Machine-learning estimates, not calculations

With estimated r2SCAN+rVV10, we obtain for NbAs(001) (I41md) grown on Zr2Se(110) (Pnnm) an interfacial work of separation of 3.91 J m-2. Calculations on YH2(111) (Fm-3m) grown on Mo2C(101) (Pbcn) with estimated r2SCAN+rVV10 yield an interfacial work of separation of 2.73 J m-2. With estimated r2SCAN+rVV10, we obtain for BaHI(001) (P4/nmm) grown on OsSb2(101) (Pnnm) an interfacial work of separation of 0.51 J m-2. With estimated r2SCAN+rVV10, we obtain for Ir2Si(001) (Pnma) grown on SrNb2O6(010) (P21/c) (remark: this method failed a lab check: work of separation) an interfacial work of separation of 1.51 J m-2. Calculations on LaRu2(110) (Fd-3m) grown on InTaO4(110) (P2/c) with estimated r2SCAN+rVV10 (remark: this method failed a lab check: work of separation) yield an interfacial work of separation of 2.65 J m-2. With estimated r2SCAN+rVV10, we obtain for HfW2(100) (Fd-3m) grown on LaRh2(100) (Fd-3m) an interfacial work of separation of 5.54 J m-2. With estimated r2SCAN+rVV10, we obtain for SrMg(110) (Pm-3m) grown on Zn2SnO4(010) (Imma) [spinel (110)] (remark: this method failed a lab check: work of separation) an interfacial work of separation of 3.7 J m-2. With estimated r2SCAN+rVV10, we obtain for NbB(010) (Cmcm) grown on Sc3InN(111) (Pm-3m) an interfacial work of separation of 3.45 J m-2.